## Yb₃Ge₅/GaN(101̄0) Schottky junction
ML-r²SCAN with HSE06 band edges results
remark: this method failed a lab check
Φ_Bn: 0.97 eV

## zirconium (Zr) (P6/mmm, No. 191), isolated Pt solute atom
ML-r2SCAN meta-GGA results
heat of solution with respect to the pure elemental solute: -1.36 eV

## CaTiO3 (Pnma), at 300 K
ML-r2SCAN meta-GGA results
monoisotopic lattice thermal conductivity: 3.7 W/(m K)

## Ba2YNbO6 (P21/c)
ML-r2SCAN meta-GGA results
electron effective mass: 0.77 m_e

## Ga2 Ge1(110) surface (Fd3̄m, No. 227)
ML-r2SCAN meta-GGA results
E_vac − E_F: 4.37 eV

## As1 Pb3 Zr5 (P6₃/mcm, No. 193)
ML-r2SCAN meta-GGA results
shear elastic modulus: 66 GPa

## Sc6UZr2N6 (P2/m)
ML-r2SCAN meta-GGA results
formation energy: -1.65 eV/atom

## non-crystalline hafnium lanthanum silicon zirconium oxide (Hf₀.₄₇La₀.₂₄Si₀.₁₆Zr₀.₁₃O₁.₈₈)
ML-r²SCAN+rVV10 results
remark: a learned potential made the glass
formation energy: -3.63 eV/atom

## N-terminated Ta₂N(112̄1) covered by Rh(111)
ML-r²SCAN+rVV10 results
remark: this method failed a lab check
work of separation (WoS): 3.44 J m-2

## Co4 Ga1 Li1 O8 (F4̄3m, No. 216)
ML-r²SCAN+U results
remark: without LO-TO splitting
highest phonon wavenumber at q = 0 (without LO–TO splitting): 724 cm^-1

## monolayer GeS on Ru(10-10)
ML-r²SCAN+rVV10 results
work per unit area to rigidly separate the interface: 3.76 J m-2

## Ir1 Os2 W1(010) surface (Cmcm, No. 63)
ML-r2SCAN meta-GGA results
E_vac − E_F: 5.07 eV

## Al6 Pt1 Si4 Y2 (R3̄m, No. 166)
ML-r2SCAN meta-GGA results
formation energy: -0.58 eV/atom

## PtInGa (F-43m)
ML-r2SCAN meta-GGA results
bare plasma frequency ω_pl: 8.24 eV

## O12 Sc4 Ti3 (R3̄, No. 148)
ML-DFT (PBEsol) results
low-frequency dielectric constant: 52.7

## Al1 Ce1 Rh1 (Pnma, No. 62)
ML-r2SCAN meta-GGA results
formation energy: -0.88 eV/atom

## P-43m Cu3TaSe4(100) on F-43m InP(100)
ML-r²SCAN+rVV10 with HSE06 band edges results
valence band discontinuity ΔE_v (positive if higher in Cu₃TaSe₄): -0.85 eV

## Er₂MgSe₄ spinel, Li incorporated on the Mg sublattice (LiMg)
ML-r²SCAN+rVV10 with HSE06 band edges results
remark: further charges may be stable; 4f levels left out
acceptor level (0/-1) above E_v: 0.18 eV

## junction between β-AlGa₀.₅In₀.₅O₃ and β-Al₀.₇₅In₀.₅Ga₀.₇₅O₃ on a (010) β-Ga₂O₃ substrate
an ML model of a dielectric-dependent hybrid + spin-orbit coupling results
remark: this method failed a lab check
valence band discontinuity ΔE_v (positive if higher in β-AlIn₀.₅Ga₀.₅O₃): -0.09 eV

## Mg2 O7 Te2 (Cm, No. 8)
ML-r2SCAN meta-GGA results
low-frequency dielectric constant: 11.6

## ordered Cs₀.₅Rb₀.₅NpCrBr₆ (P3̄1c, No. 163)
ML-r²SCAN+U results
estimated bandgap: 1.05 eV

## junction between In₀.₈₁₂₅Ga₀.₁₈₇₅As₀.₄₃₇₅Sb₀.₅₆₂₅ and In₀.₆₈₇₅Al₀.₂₅Ga₀.₀₆₂₅P₀.₃₇₅Sb₀.₆₂₅ on a (001) GaSb substrate
ML-HSE06 + spin-orbit coupling results
remark: this method failed a lab check
conduction band discontinuity ΔE_c (positive if higher in In₀.₆₈₇₅Al₀.₂₅Ga₀.₀₆₂₅P₀.₃₇₅Sb₀.₆₂₅): 0.46 eV

## Al4 C6 Zr3 (R3̄m, No. 166)
ML-r2SCAN meta-GGA results
bare plasma frequency ω_pl: 2.61 eV

## Cl1 Ga2 O4 Pr1 (P1̄, No. 2)
ML-r2SCAN meta-GGA results
electronic dielectric constant: 3.69

## Cd2 P2 Sr1 (P3̄m1, No. 164), 300 K
ML-r²SCAN+rVV10 results
monoisotopic lattice thermal conductivity: 4.8 W/(m K)

## Cu3In2 (P4/m), (130) surface
ML-RPBE results
hydrogen adsorption energy calculated with the RPBE functional: 0.00 eV

## a-ZrO$_2$–HfO$_2$–TiO$_2$–Ta$_2$O$_5$ (40.8 mol% ZrO$_2$, 37.7 mol% HfO$_2$, 16.8 mol% TiO$_2$, 4.7 mol% Ta$_2$O$_5$)
ML-r²SCAN with HSE06's shift results
remark: a learned potential made the glass; this method failed a lab check
estimated Tauc optical gap: 4.44 eV

## Ga1 Li1 Mn1 Se1 Te2 (P3̄m1, No. 164)
ML-r²SCAN and r²SCAN+rVV10 results
low-frequency dielectric constant: 14.9

## junction between Ge and In₀.₃₁₂₅Al₀.₆₈₇₅As₀.₂₅P₀.₇₅ on a (001) InP substrate
ML-HSE06 + spin-orbit coupling results
remark: this method failed a lab check
conduction band discontinuity ΔE_c (positive if higher in In₀.₃₁₂₅Al₀.₆₈₇₅As₀.₂₅P₀.₇₅): 0.34 eV

## InAs/Al0.5Ga0.5As on AlSb(001)
ML-HSE06 + spin-orbit coupling results
remark: this method failed a lab check
valence band discontinuity ΔE_v (positive if higher in InAs): -0.09 eV

## Ag1 Bi4 Li3 O8 (P2₁/m, No. 11), 300 K
ML-r2SCAN meta-GGA results
monoisotopic lattice thermal conductivity: 1.94 W/(m K)

## junction between Cd₀.₅Mg₀.₅S₀.₄₃₇₅Se₀.₅₆₂₅ and Mg₀.₆₈₇₅Cd₀.₃₁₂₅Se on a (001) GaSb substrate
ML-HSE06 + spin-orbit coupling results
remark: this method failed a lab check
conduction band discontinuity ΔE_c (positive if higher in Cd₀.₃₁₂₅Mg₀.₆₈₇₅Se): 0.20 eV